Surrogate-model predictions

When Pm-3m BaZrO3(110) on P-3m1 SrMg2Sb2(0001) is calculated with ML-r2SCAN+rVV10, the work of separation is 1 J/m².